Estimates, from a fitted model

# ML-estimated Poisson ratio; ML-estimated thermal conductivity [W/(m K)]; ML-estimated highest Γ-point phonon frequency [cm-1]
Cs6Al2SF18 is 0.29, 0.81, 761
Ti0.95Ir0.05C0.98 (Fm-3m) is 0.19, 33.0, 639
Si4C is 0.21, 53, 739
Ba7Sc6RuO18 is 0.29, 2.33, 730
La2GeNi9 is 0.31, 14.3, 288
Mg2Mo is 0.26, 18.8, 328
TiZnCo2Ni2 is 0.32, 21.2, 322
Ag2Se0.05O0.95 is 0.44, 1.56, 541
TiZnCo2Sb2 is 0.29, 10.7, 284
Fe1.83Zr0.0276V0.8924Al1.25 is 0.26, 12.4, 393
CaTm is 0.27, 33.9, 136
Cu3GeO2(PO4)2 is 0.29, 2.86, 1204
cubic Tl3V (Pm-3m) is 0.33, 8.2, 151
F2 is 0.27, 2.33, 1108
MoP2CaO8 is 0.27, 4.27, 1182
Ca1.4K2Sr0.6C3O9 is 0.29, 1.82, 1434
SnKNi2Sb2 is 0.29, 24.7, 241
Zr4HfC4N is 0.19, 29.5, 664
La2AlCo9 is 0.34, 11.1, 312
Ti3Co1.05Ir0.05C1.8 is 0.27, 16.7, 675
Ta0.99Hf0.01 is 0.35, 56, 174
CeC (cerium monocarbide) is 0.29, 10.6, 655
orthorhombic SeF4 (selenium tetrafluoride) (P212121) is 0.26, 1.28, 750